crystal	space group	theory	estimated band gap [eV]
Cl$_{13}$Fr$_3$K$_2$Rb$_2$Tl$_3$	#2	ML-HSE06	1.03
RbSn	P212121	ML-HSE06	1.22
Cu$_3$LiO$_6$Sn$_2$	#12	ML-G0W0 with spin-orbit coupling	2.01
Co$_2$CsF$_9$Ra$_2$	#160	ML-HSE06	5.13
Au$_4$O$_{16}$SbV$_3$	#1	ML-HSE06	2.96
FrCs4Li4In2P5	C2	ML-HSE06	1.87
CaISbSe$_2$	#150	ML-HSE06	1.72
BaCd$_8$O$_{16}$Sr$_7$	#82	ML-evGW0	2.85
Tl(PO$_3$)$_3$·3H$_2$O	#148	ML-HSE06	4.62
Bi$_2$NiS$_4$	#15	ML-HSE06	1.74
Ag$_{16}$InLa$_3$Zn$_2$	#225	ML-HSE06	0.00
Cs16As3CCl12	P1	ML-HSE06	1.34
CaZr3Cr5Ag3S4O12	Pnma	ML-HSE06	2.41
HO$_5$PV	#2	ML-HSE06	2.83
MgIn4S7	C2	ML-HSEsol	2.48
C$_{28}$H$_{16}$Cu$_2$F$_8$As$_2$O$_{10}$	#2	ML-HSE06	3.52
CaMg$_3$Te$_6$	#5	ML-DD-r2SCANH with spin-orbit coupling	1.65
As$_8$Ca$_9$S$_{32}$Zn$_3$	#47	an ML model of an optimally tuned hybrid with spin-orbit coupling	3.50
In$_3$S$_3$Tl	#58	ML-HSE06	1.47
PdSiS3	C2/m	ML-G0W0 with spin-orbit coupling	2.57
C6H14ClGdN10O7	P-1	ML-GW (G0W0 from r2SCAN)	7.39
BaLi$_2$P$_2$	#139	ML-HSE06	0.67
BrCPu	#12	ML-HSE06	0.09
Sr2Ca2SiSb4	P42/nmc	ML-HSE06	0.04